Surrogate-model predictions

Q: What does surrogate r²SCAN+rVV10 give for cubic Nb₃Ge (100) grown on rhombohedral perovskite CsGeI₃ (112̄0) (remark: this method failed a lab check: work of separation)?
A: The work of separation is 1.7 J/m2.

Task: estimate the surrogate r²SCAN+rVV10 result for Fm-3m ScSe(100) on Pm-3m PdCu3(111).
Answer: work of separation 1.9 J/m2

Task: estimate the surrogate r²SCAN+rVV10 result for orthorhombic Ru₅Si₃ (010) grown on columbite-type CaNb₂O₆ (100) (remark: this method failed a lab check: work of separation).
Answer: work of separation 0.8 J/m2

Q: What does surrogate r²SCAN+rVV10 give for CsCl-type TiRe (110) grown on hexagonal Cd (101̄1)?
A: The work of separation is 2.9 J/m2.

Task: estimate the surrogate r²SCAN+rVV10 result for cubic Fe (100) grown on cubic YMg (111).
Answer: work of separation 2.9 J/m2

Task: estimate the surrogate r²SCAN+rVV10 result for tetragonal NbPd₃ (001) grown on spinel MgSc₂S₄ (100) (remark: this method failed a lab check: work of separation).
Answer: work of separation 1.9 J/m2

Q: What does surrogate r²SCAN+rVV10 give for cubic NaF (100) grown on orthorhombic GeAsSe (001)?
A: The work of separation is 0.2 J/m2.

Q: What does surrogate r²SCAN+rVV10 give for hexagonal CrSb (101̄0) grown on cubic ZrRu (111)?
A: The work of separation is 3.1 J/m2.

Task: estimate the surrogate r²SCAN+rVV10 result for hexagonal Tm (0001) grown on hexagonal NbB₂ (0001).
Answer: work of separation 4.6 J/m2

Task: estimate the surrogate r²SCAN+rVV10 result for rhombohedral KTbS₂ (101̄4) grown on chalcopyrite CuAlTe₂ (110).
Answer: work of separation 0.5 J/m2

Task: estimate the surrogate r²SCAN+rVV10 result for cubic SrTiO₃ (100) grown on cubic YNiBi (110).
Answer: work of separation 1.5 J/m2

Q: What does surrogate r²SCAN+rVV10 give for rhombohedral double perovskite Ba₂BiSbO₆ (101̄1) grown on SiC (111)B (F4̄3m)?
A: The work of separation is 2.4 J/m2.

Task: estimate the surrogate r²SCAN+rVV10 result for the antifluorite-structured Na₂O (110)–Re (0001) interface (remark: this method failed a lab check: a work of adhesion's change between two substrates).
Answer: work of separation 1.2 J/m2

Q: What does surrogate r²SCAN+rVV10 give for t-ZrO₂ (100) grown on orthorhombic ZnGeN₂ (010)?
A: The work of separation is 1.6 J/m2.

Task: estimate the surrogate r²SCAN+rVV10 result for tetragonal MnAl (001) grown on cubic LaCd (111).
Answer: work of separation 2.3 J/m2

Q: What does surrogate r²SCAN+rVV10 give for Pm-3m ScPd3(111) on Pm-3m YPd3(111)?
A: The work of separation is 3.7 J/m2.

Q: What does surrogate r²SCAN+rVV10 give for P63/mmc Er(0001) on Pm-3m SrMg(111)?
A: The work of separation is 1.8 J/m2.

Q: What does surrogate r²SCAN+rVV10 give for orthorhombic Bi₂GeO₅ (100) grown on scheelite-type CaZnF₄ (001)?
A: The work of separation is 1.7 J/m2.

Task: estimate the surrogate r²SCAN+rVV10 result for tetragonal V₃B₂ (201) grown on cubic Pd₃Sn (100).
Answer: work of separation 4.3 J/m2

Task: estimate the surrogate r²SCAN+rVV10 result for cubic K₂PdCl₆ (100) grown on cubic RuSi (100).
Answer: work of separation 1 J/m2

Task: estimate the surrogate r²SCAN+rVV10 result for orthorhombic ScSi (001) grown on tetragonal Ti₄O₅ (100).
Answer: work of separation 2 J/m2

Task: estimate the surrogate r²SCAN+rVV10 result for cubic Mo₃Si (100) grown on orthorhombic Sr₂SnS₄ (010) (remark: this method failed a lab check: work of separation).
Answer: work of separation 1.7 J/m2

Q: What does surrogate r²SCAN+rVV10 give for P4/mmm NbRu(110) on Cmcm HfTe5(021)?
A: The work of separation is 2.2 J/m2.

Task: estimate the surrogate r²SCAN+rVV10 result for trigonal Ag₂F (011̄1) grown on β-MoTe₂ (001).
Answer: work of separation 0.8 J/m2

Task: estimate the surrogate r²SCAN+rVV10 result for α-W (111) grown on tetragonal Zr₅Te₄ (110).
Answer: work of separation 2.2 J/m2

Q: What does surrogate r²SCAN+rVV10 give for P21/c Pt5Se4(001) on F-43m TmNiSb(100) (remark: this method failed a lab check: work of separation)?
A: The work of separation is 1.9 J/m2.

Q: What does surrogate r²SCAN+rVV10 give for cubic NbN (100) grown on CsCl-type YAg (100)?
A: The work of separation is 2.9 J/m2.

Q: What does surrogate r²SCAN+rVV10 give for tetragonal Nb₃B₂ (100) grown on orthorhombic Mo₂C (111)?
A: The work of separation is 5 J/m2.

Q: What does surrogate r²SCAN+rVV10 give for Pm-3m LaMg(100) on P6/mmm SrPd5(0001)?
A: The work of separation is 3.8 J/m2.

Q: What does surrogate r²SCAN+rVV10 give for cubic TaN (100) grown on cubic Pd₁₃Te₃ (100)?
A: The work of separation is 2.6 J/m2.

Task: estimate the surrogate r²SCAN+rVV10 result for hexagonal Pt₂B (101̄0) grown on fcc Cu (110).
Answer: work of separation 3 J/m2

Q: What does surrogate r²SCAN+rVV10 give for tetragonal Ir₃Si (110) grown on cubic ZnSe (110) (remark: this method failed a lab check: work of separation)?
A: The work of separation is 2.2 J/m2.